Surrogate-model predictions for real and hypothetical materials

1. KCuSn₂ [I4mm, no. 107]: ML-DFT-r2SCAN lowest Drude plasma frequency 1.8 eV